Estimates, from a fitted model

# ML-estimated formation enthalpy [eV/atom]; ML-estimated Debye temperature [K]; ML-estimated hardness [GPa]; ML-estimated thermal conductivity [W/(m K)]; ML-estimated Young's modulus [GPa]
ReH5O -0.37 266 2.1 2.49 31.6
As4Cs5Na3Si -0.58 145 1.7 0.52 21.4
AlI -0.49 172 0.9 1.79 26.7
Mn5.98Zn0.02N5.4 -0.42 614 10 23.5 272
andalusite-type Al2GeO5 -2.93 721 11 6.1 226
Ag5Cu3 0.04 256 1.8 326 98
Sb3Si8 0.05 343 5.8 8.3 97
Ca5N5Ta -1.24 435 7.1 3.26 123